Machine-learning estimates, not calculations

- low quartz (SiO₂), Ag–Sc defect pair (Ag_Si–Sc_Si): ML-HSE06 pair binding energy (energy released on pairing) for Ag_Si⁰ + Sc_Si⁻ ⇌ (Ag_Si-Sc_Si)⁻ 1.08 eV
- rhombohedral LaAlO₃, Sb–Zn defect pair (Sb_La–Zn_Al): ML-HSE06 (remark: shallow levels aren't counted) (3+/2+) triple donor level above the valence band 0.2 eV